According to ML-r2SCAN meta-GGA, BaPtCa2 (Cmcm) has a visible light transmission (VLT) through a 10 nm film of 47.2 %.
At the ML-r2SCAN meta-GGA level, cubic ScCr4Ru (F-43m, no. 216) shows a visible light transmission (VLT) through a 10 nm film of 11.7 %.
At the ML-r2SCAN meta-GGA level, orthorhombic Y6Ir5Cu (Immm, no. 71) shows a visible light transmission (VLT) through a 10 nm film of 43.3 %.
At the ML-r2SCAN meta-GGA level, tetragonal ZrMn4P2 (P4_2/mnm, no. 136) shows a visible light transmission (VLT) through a 10 nm film of 22.8 %.
According to ML-r2SCAN meta-GGA, orthorhombic Ba5Ni6 (Cmmm, no. 65) has a visible light transmission (VLT) through a 10 nm film of 29.6 %.
At the ML-r2SCAN meta-GGA level, tetragonal YPd2P2 (P4/nmm, no. 129) shows a visible light transmission (VLT) through a 10 nm film of 30.0 %.
At the ML-r2SCAN meta-GGA level, Ge2NiSc (I4/mmm) shows a visible light transmission (VLT) through a 10 nm film of 23.0 %.
According to ML-r2SCAN meta-GGA, WFe6Ge6 (P6/mmm) has a visible light transmission (VLT) through a 10 nm film of 21.6 %.
According to ML-r2SCAN+rVV10, monoclinic Sn6Te5S (C2/m, no. 12) has a visible light transmission (VLT) through a 10 nm film of 9.3 %.
At the ML-r2SCAN meta-GGA level, orthorhombic Sr2PtGa3 (Pmm2, no. 25) shows a visible light transmission (VLT) through a 10 nm film of 41.0 %.
According to ML-r2SCAN meta-GGA, rhombohedral LaMg6Zn4Cu6Ru4 (R3m, no. 160) has a visible light transmission (VLT) through a 10 nm film of 24.2 %.
At the ML-r2SCAN meta-GGA level, orthorhombic Pd3Ag3Au2 (Pmmm, no. 47) shows a visible light transmission (VLT) through a 10 nm film of 31.3 %.
At the ML-r2SCAN meta-GGA level, tetragonal Zr2Ga2Au (P4/mbm, no. 127) shows a visible light transmission (VLT) through a 10 nm film of 21.1 %.
At the ML-r2SCAN meta-GGA level, orthorhombic Sc2Ga4CuSi2Ni29 (Pmn2_1, no. 31) shows a visible light transmission (VLT) through a 10 nm film of 21.6 %.
According to ML-r2SCAN meta-GGA, Hf6Zr9Sc7BiRu2 (P2/m) has a visible light transmission (VLT) through a 10 nm film of 23.3 %.
At the ML-r2SCAN meta-GGA level, MgBi2Ir (P4/mmm) shows a visible light transmission (VLT) through a 10 nm film of 21.6 %.
According to ML-r2SCAN meta-GGA, tetragonal Ba2MgCu4Al3 (P-4m2, no. 115) has a visible light transmission (VLT) through a 10 nm film of 33.4 %.
At the ML-r2SCAN meta-GGA level, cubic BaPt4Cu (F-43m, no. 216) shows a visible light transmission (VLT) through a 10 nm film of 23.0 %.
According to ML-r2SCAN meta-GGA, orthorhombic Nb3Ti5 (Imm2, no. 44) has a visible light transmission (VLT) through a 10 nm film of 18.3 %.
At the ML-r2SCAN meta-GGA level, trigonal LuPd4Ge (P-31m, no. 162) shows a visible light transmission (VLT) through a 10 nm film of 27.1 %.
At the ML-r2SCAN meta-GGA level, triclinic Y2Ti12Mn3Al2Cd4Ga (P1, no. 1) shows a visible light transmission (VLT) through a 10 nm film of 22.3 %.
At the ML-r2SCAN meta-GGA level, orthorhombic Ca3ZnAl3 (Amm2, no. 38) shows a visible light transmission (VLT) through a 10 nm film of 32.4 %.
According to ML-r2SCAN meta-GGA, orthorhombic MnGeSbPd6 (Pban, no. 50) has a visible light transmission (VLT) through a 10 nm film of 24.7 %.
At the ML-r2SCAN+rVV10 level, monoclinic AgOSe2 (Cm, no. 8) shows a visible light transmission (VLT) through a 10 nm film of 59.0 %.